Predictions of a model fitted to DFT for possibly hypothetical materials.

[ML-r2SCAN] crystalline Ta3LaN4/ZrO2 (remark: a learned potential made the glass): unrelaxed work of separation = 1.95 J/m²
[ML-r2SCAN] crystalline CoTi/ZrO2 (remark: a learned potential made the glass): unrelaxed work of separation = 4.12 J/m²
[ML-r2SCAN] largely disordered ScAl on amorphous ZrO2 (remark: a learned potential made the glass): unrelaxed work of separation = 4.05 J/m²
[ML-r2SCAN] Ga3Co on amorphous ZrO2 (remark: a learned potential made the glass): unrelaxed work of separation = 0.77 J/m²
[ML-r2SCAN] Mo3Ir/HfSiO4 (remark: a learned potential made the glass): unrelaxed work of separation = 1.77 J/m²
[ML-r2SCAN] Cr3Zr on amorphous HfO2 with 2 O/nm² between them (remark: a learned potential made the glass): unrelaxed work of separation = 3.44 J/m²
[ML-r2SCAN] crystalline V3Ta/HfO2 (remark: a learned potential made the glass): unrelaxed work of separation = 3.71 J/m²
[ML-r2SCAN] crystalline Zr3TaN4/HfO2, interfacial oxygen 2 nm⁻² (remark: a learned potential made the glass): unrelaxed work of separation = 3.87 J/m²